formula; symmetry; system; functional; result
CoPd5Se12; C2/m, no. 12; -; ML-r2SCAN+rVV10; elastic shear modulus 22.9 GPa
bismuth sulfide (Bi2S3); P-3m1, no. 164; (0001) surface; ML-r2SCAN+rVV10; ionisation energy 6.62 eV